Approximate values: calculated results with some random noise added.

As for Pnma GdGaO3(001) on F-43m BP(110), the work of separation with approximate r2SCAN+rVV10 comes out at 1.9 J/m2.
Method: approximate HSE06; property: pair binding energy for neutral defects (positive means attraction); structure: a lanthanum-for-aluminum substitution neighboring a copper interstitial defect (La_Al–Cu_i) in α-Al2O3 (R-3c, rhombohedral); value: 0.97 eV.
Evaluating the work of separation for Fd-3m ZnGa2O4(110) on P-4m2 AlInAs2(112) [zincblende (110)] with approximate r2SCAN+rVV10 gives about 1.3 J/m2.
Approximate r2SCAN | a calcium-for-hafnium substitution neighboring a zirconium-for-hafnium substitution (CaHf–ZrHf) in monoclinic HfO2 (remark: the host may rearrange around Ca_Hf–Zr_Hf(0)) | transition level ε(0/2−) measured from the VBM | 0.68 eV
As for a germanium-for-aluminum substitution neighboring a hafnium-for-aluminum substitution (GeAl–HfAl) in w-AlN, the pair binding energy for Ge_Al[1−] + Hf_Al[0] -> (Ge_Al-Hf_Al)[1−] (positive means attraction) with approximate PBE0 comes out at 1.13 eV.
In approximate HSE06 + SOC, the hole barrier from Si0.15625Ge0.84375 into Si0.28125Ge0.71875 associated with the junction between Si0.15625Ge0.84375 and Si0.28125Ge0.71875, (110) orientation, at the in-plane lattice constant of Si0.28125Ge0.71875 is about 0.25 eV.
Approximate r2SCAN | Be in place of Si at the interface of GaP on Si(001) (1.69×10¹⁴ per cm²) | substitutional impurity energy in the third atomic plane of silicon, referenced to the principal interface site | 1.08 eV
Within approximate r2SCAN, the work of adhesion W_ad for rigid separation for V3Ni on amorphous SiO2 (remark: a learned potential made the glass) comes to about 1.72 J/m2.
Our approximate PBE0 estimate of the transition level ε(0/2−) measured from the VBM for a nitrogen-for-oxygen substitution neighboring a nitrogen-for-oxygen substitution (NO–NO) in theta-Al2O3 (C2/m, monoclinic) is about 4.74 eV.
Note that the approximate r2SCAN+rVV10 with HSE06 band edges hole barrier from TlErS2 into ZnSe for rhombohedral TlErS2 (0001) on cubic ZnSe (111)A (remark: 4f levels left out) is 0.84 eV.
Applied to TiSi2 on Si (111), with segregated Er (remark: this method failed its lab check; 4f levels left out), approximate r2SCAN with HSE06 band edges gives the electron barrier height as -0.2 eV.
For a molybdenum-for-indium substitution neighboring a fluorine interstitial defect (Mo_In–F_i) in cubic In2O3 (remark: F_i can rearrange into a lower defect), the pair binding energy for neutral defects (positive means attraction) at the approximate HSE06 level of theory is 2.2 eV.
With the approximate r2SCAN+rVV10 with HSE06 band edges functional, the hole barrier from MoS2 into MoSe2 for 1L-MoSe2/1L-MoS2 (remark: this method failed a lab check: barrier for holes) works out to -0.57 eV.
For a boron-for-silicon substitution neighboring an oxygen vacancy defect (BSi–VO) in zircon-type HfSiO4, the pair binding energy for neutral defects (positive means attraction) at the approximate HSE06 level of theory is 3.6 eV.
As for lead occupying the germanium site at the interface of GaAs grown on (110)-oriented germanium (1.46×10¹⁴ per cm²), the change in the band offsets of GaAs relative to Ge with approximate r2SCAN comes out at 0.0 eV.
Modelling the B-doped a-Ti0.50Si0.50/Si contact (sample 6, dopant on Si site 3 in plane 4, with 4 Si neighbors) with approximate HSE06 + SOC, one finds that the electron injection barrier shift is 0.8 eV.
For interstitial copper diffusion in GeO2 (P4_2/mnm, tetragonal, rutile, q=+1), we find the approximate r2SCAN migration energy (E_m) parallel to [0 0 1] to be 0.03 eV.
